Estimates, from a fitted model

For each compound: ML-estimated formation enthalpy [eV/atom]; ML-estimated Youngs modulus [GPa]; ML-estimated average atomic volume [Å³]; ML-estimated compression modulus [gigapascals]; ML-estimated thermal conductivity k [W/(m K)]
H₃CuSbS₅: -0.20 30.5 18.4 24.3 1.6
AgTiH5: -0.02 65 8.1 59 5.9
Ca₃PbF₁₀: -3.5 87 13.3 70 1.6
NdPSe₄: -1.0 41.6 27 35.4 1.3
MoCuTe₄: -0.18 49.7 26 34.4 2.4
SFe₂ (P6₃/mmc): -0.32 138 12.8 112 3.5
La₁.₈Sm₀.₂C₃.₀₂₅: -0.35 115 16.9 93 2.6
CsIF₂: -2.0 19.4 26 15.2 0.69
K2LuAgCl6: -2.1 25.4 28 24.8 0.64
Ir₅Pb₆: 0.03 116 21 120 12
Sc4Se3Br6 (C2/c): -2.0 39.4 28 24.3 2.2
Tl₂AsHSe₅: -0.17 20.3 26 19.2 0.46
KCdBr3: -1.5 24.4 30 20.2 0.56
Cs₂PtS₃: -1.0 25.4 32 20.6 1.1
GeNa4: -0.18 22.2 28 18.1 1.1
Cu₈GeO₆: -0.8 53 12.5 100 2.0
V₄Li₃: 0.11 55 16.0 52 21
Co₅Pt₇: -0.10 246 13.6 234 49
NaCeGdBr₇: -2.1 26.6 31 23.2 0.64
AsNbO₃ (Pnma): -2.1 86 14.2 56 2.6
Co6Ga5Ni: -0.30 192 11.9 181 27
Sc2Pd3: -0.9 116 16.8 132 30
MoO (Fm-3m): -1.3 261 10.9 238 31
YBrO: -3.3 66 20 42.9 3.9
Tl2ZnSnS4: -0.57 37.6 25 27.7 0.67
GdAgO₂ (R-3m): -2.4 83 17.1 109 4.7
SnNCl: -0.50 70 19.1 40.2 8
TlCdSbSe: -0.27 38.9 31 40.6 1.1
Rb₂TeBr₃.₆Cl₂.₄: -1.3 19.1 33 15.6 0.47
AlCo₃: -0.25 172 11.7 170 46
BiAsS₄: -0.21 38.2 24 28.6 1.1
CaBe₃O₄: -3.1 216 9.5 139 8